Surrogate-model predictions

At the surrogate HSE06 hybrid DFT level, diffusion of the Se_O-V_O complex in HfO2 in P2_1/c (monoclinic, charge state +2) shows a migration barrier of 2.63 eV.

According to surrogate HSE06 hybrid DFT, chromium in an interstitial position paired with lanthanum incorporated on the boron sublattice in cubic BAs (remark: shallow levels aren't counted) has a (+/0) CTL above the VBM of 1.19 eV.

According to surrogate HSE06 hybrid DFT, the germanium vacancy paired with indium incorporated on the germanium sublattice in alpha-quartz GeO2 in P3_121 has a binding energy of the complex (neutral defects, positive means attraction) of 1.99 eV.

According to surrogate r2SCAN meta-GGA, manganese interstitial migration in Sc2O3 in Ia-3 (bixbyite, charge state +3) has a migration barrier of 1.34 eV.